Machine-learning estimates, not calculations

Within ML-HSE06, Zr substituting for Si and N at an interstitial site on neighbouring sites in α-quartz SiO2 [P3221] (remark: shallow levels aren't counted) is found to have a transition level for +2/+1 relative to the VBM of 0.81 eV. Within ML-predicted HSE06, Fe on Al's site next to P on O's site in α-Al2O3 is found to have a complex binding energy for total charge +5 of 0.74 eV. Within estimated HSE06, Sb replacing a Ge atom next to a Cu atom at an interstitial site in rutile GeO2 [P42/mnm] is found to have a complex binding energy for total charge +2 of -0.29 eV. Within ML-estimated r2SCAN, Ga(Si) diffusing via V(Si) in CoSi2 [Fm-3m] (fluorite-type) is found to have a migration enthalpy of 1.93 eV. Re at a site normally held by Ga and the As vacancy on neighbouring sites in zinc-blende GaAs was studied in ML-predicted HSE06, where its association energy for Re_Ga(-1) + v_As(-1) → Re_Ga–v_As(-2) equals 0.96 eV. S at a Si site next to an extra, interstitial Cu atom in silicon was studied in ML-predicted HSE06, where its charge-conserving binding energy for S_Si(0) + Cu_i(+1) → S_Si–Cu_i(+1) equals 0.94 eV. Within ML-estimated HSE06, In on B's site next to Y on B's site in hexagonal BN is found to have a binding energy (positive if they attract) (between neutral defects) of 0.35 eV. The Hf_Cu-Fe_i pair in Cu2O [Pn-3m] was studied in estimated HSE06 (remark: shallow levels aren't counted), where its +1/0 level, VBM-referenced equals 1.44 eV. Te on P's site next to interstitial F in zinc-blende GaP [F-43m] was studied in surrogate HSE06, where its charge-conserving binding energy for Te_P(+1) + F_i(-1) → Te_P–F_i(0) equals 0.55 eV. Within estimated HSE06, a vacancy of Zn next to interstitial K in zincite (ZnO) is found to have a stabilization energy of the pair in v_Zn(-1) + K_i(+1) → v_Zn–K_i(0) of 1.83 eV. H at an interstitial site with the Be_Y substitutional defect as its nearest neighbour in cubic Y2O3 [Ia-3] was studied in ML-estimated HSE06 (remark: shallow levels aren't counted), where its transition level below conduction band (+1/0) equals 4.72 eV. Within ML-predicted HSE06, a nearest-neighbor pair of sodium substituting for aluminum and magnesium in place of one aluminum atom in wurtzite AlN [P63mc] (remark: shallow levels aren't counted) is found to have a -2/-3 level, VBM-referenced of 2.58 eV. Ta on Zr's site next to Ti on Zr's site in monoclinic ZrO2 was studied in ML-estimated HSE06, where its complex binding energy for total charge +2 equals -0.1 eV. Within ML-HSE06, the Na-on-W substitution and one N atom in place of a host Se atom on neighbouring sites in bulk 2H-WSe2 (remark: shallow levels aren't counted) is found to have a thermodynamic charge transition level (-1/-2) from the valence band of 0.77 eV. Sb atom at an interstitial site in the +3 charge state in WS2 (bulk 2H) was studied in ML-estimated HSE06, where its activation energy for migration equals 1.44 eV. N on Ge's site next to interstitial H in zinc-blende SiGe [F-43m] (an ordered alloy) was studied in ML-HSE06, where its binding energy for N_Ge(0) + H_i(-1) → N_Ge–H_i(-1) equals 1.43 eV. Within ML-predicted HSE06, Ba substituting for Ga paired with a Ca_Ga substitution in In0.5Ga0.5As, with In and Ga in alternate (001) planes (the real alloy is mostly random) is found to have a binding energy, neutral complex from neutral partners of 0.58 eV. Within estimated HSE06, one Mo atom in place of a host Hf atom next to Fe occupying one Hf site in HfO2 [Pca21] is found to have a binding energy for Fe_Hf(-1) + Mo_Hf(+2) → Fe_Hf–Mo_Hf(+1) of 0.44 eV. Within surrogate HSE06, the Ti_In-Li_i complex in zinc-blende InP (remark: shallow levels aren't counted) is found to have a transition level below conduction band (+2/+1) of 0.68 eV. The Si_Ti-Zr_Sr pair in tetragonal SrTiO3 [I4/mcm] was studied in surrogate HSE06 (remark: shallow levels aren't counted), where its energy of the +1/0 transition above the valence band top equals 3.37 eV. Within surrogate HSE06, interstitial C in the first coordination shell of a single Ca atom replacing Mg in MgO [Fm-3m] is found to have a pair binding energy (Ca_Mg(0) + C_i(-2) → Ca_Mg–C_i(-2)) of 0.41 eV. A complex of a Cl_Ge substitution and interstitial Li in diamond-cubic Ge was studied in ML-estimated HSE06 (remark: shallow levels aren't counted), where its transition level above valence band (+2/+1) equals 0.27 eV. Within ML-predicted HSE06, lanthanum on the hafnium site paired with sulfur at an oxygen site in HfZrO4 [Pc] (an ordered alloy) is found to have a binding energy of the pair in charge state +3 of 1.05 eV. Within ML-predicted HSE06, Fe substituting for Ga next to Sn in place of one In atom in InGaZnO4 [P2/m] (an ordered alloy) (remark: shallow levels aren't counted) is found to have a transition level above valence band (+2/+1) of 0.06 eV.